Estimates for ideal, clean interfaces

formula; method; remark; result
ε-Cu15Si4(100) on tetragonal CoPt(001); estimated r2SCAN+rVV10; -; ideal work of separation (W_sep) 4.33 J/m^2
Fd-3m YNi2(100) on Pbcn BiVO4(010); estimated r2SCAN+rVV10; this method failed a lab check: work of separation; ideal work of separation (W_sep) 2.09 J/m^2
Sc(0001) on SrSnO3(001) (orthorhombic perovskite structure); estimated r2SCAN+rVV10; this method failed a lab check: a work of adhesion's change between two substrates; separation work 5.17 J/m^2
tetragonal Th2N2Te(102) on monoclinic zinc diarsenide (100); estimated r2SCAN+rVV10; -; ideal work of separation (W_sep) 0.62 J/m^2